Surrogate-model predictions for materials that may not exist (not first-principles results).

At the ML-r2SCAN level, a Co3V gate on amorphous SiO2 (remark: a learned potential made the glass) shows an unrelaxed work of separation of 1.3 J/m².

According to ML-r2SCAN+rVV10, P20H14Br2O2 (P-1) has an estimated energy band gap of 2.9 eV.

At the ML-r2SCAN level, Ba dissolved in Co (hcp) at 700 K shows an intergranular segregation free energy of -2.0 eV.

At the ML-r2SCAN+rVV10 with HSE06 band edges level, the RbNdS2(10-14)/PbI2(0001) [4H polytype] interface, coincidence cell 2 (remark: 4f levels left out) shows a valence band offset ΔE_v (positive if lower in PbI2) of 1.3 eV.

According to ML-r2SCAN+rVV10 with HSE06 band edges, Fm-3m GeTe(100) on Cmc21 Mg2PN3(100) has a valence band offset ΔE_v (positive if lower in Mg2PN3) of 1.6 eV.

According to ML-r2SCAN, SrGe on GaAs(110) has a γ_int of -0.3 J/m².

At the ML-r2SCAN+rVV10 level, InAlSbN(0001) (R-3m) shows a surface energy of 0.4 J/m².

According to ML-HSE06, Hg2WO4 (C2/c) has an ε_∞ of 5.4.